Approximate values from a learned model for known or invented materials (not first-principles results):

We ran an ML model of a learned potential on amorphous tantalum lanthanum aluminum oxide (Ta0.35La0.33Al0.32O1.85) and found that its mass density is 6.1 g/cm³.